Task: estimate the ML-r2SCAN result for the (0001) face of Y2Ni3Zn8Ga6 in R-3m.
Answer: surface energy 1.2 J/m2

Task: estimate the ML-r2SCAN with HSE06's shift result for amorphous (Ta2O5)0.386(Sc2O3)0.368(SiO2)0.246 (remark: a learned potential made the glass; this method failed a lab check).
Answer: predicted Tauc gap 5.0 eV

Task: estimate the ML-PBEsol result for Zr4Au2C3 in P4/mmm.
Answer: bulk modulus 184 GPa

Task: estimate the ML-HSE06 result for MgHgTe2 in Amm2.
Answer: electronic permittivity 7.4

Q: What does ML-HSE06 + spin-orbit coupling give for the In0.5625Al0.3125Ga0.125P–AlP1−xSbx (x = 0.3125) heterointerface on InP(001) (remark: this method failed a lab check)?
A: The electron barrier from the first layer into the second is -0.2 eV.

Task: estimate the ML-HSE06 + spin-orbit coupling result for the In0.1875Al0.8125As0.4375P0.5625–Al0.25Ga0.75As0.5625Sb0.4375 heterointerface on GaAs(001) (remark: this method failed a lab check).
Answer: electron barrier from the first layer into the second 0.3 eV

Task: estimate the ML-PBEsol result for the (011) face of CrTh2N3 in Immm.
Answer: work function 2.7 eV

Q: What does ML-HSE06 give for amorphous (SiO2)0.55(TiO2)0.28(MgO)0.17 (remark: a learned potential made the glass)?
A: The predicted gap with tail states is 4.4 eV.